Machine-learning estimates, not calculations

formula & method & remark & work of separation [J/m²] \\
\hline
Cu3Au (111)/TaN-terminated Ta2N (−12−11) & estimated r²SCAN+rVV10 & this method has passed no lab check, and failed one on pairs that react & 3.21 \\
CoAl(110) on CeO2(111) (fluorite structure) & estimated r²SCAN+rVV10 & this method failed a lab check: a work of adhesion's change between two substrates & 1.88 \\
CuAu (101)/N-terminated tungsten carbide-structured TaN (10−12) & estimated r²SCAN+rVV10 & this method has passed no lab check, and failed one on pairs that react & 1.52 \\
Cmcm CaPtO3(110) on Pn-3m Cu2O(110) & estimated r²SCAN+rVV10 & - & 1.86 \\
I4/mcm W5Si3(101) on Pm-3m CsBr(110) & estimated r²SCAN+rVV10 & this method failed a lab check: work of separation & 0.6 \\
cubic SiGe (110) grown on rhombohedral Sr2NBr (10-14) & estimated r²SCAN+rVV10 & - & 0.98 \\
fcc Au (111) grown on orthorhombic Rb2Se3 (110) & estimated r²SCAN+rVV10 & this method failed a lab check: work of separation & 0.65 \\
P63/mmc LiO(10-12) on P63/mmc GaSe(0001) & estimated r²SCAN+rVV10 & - & 0.29 \\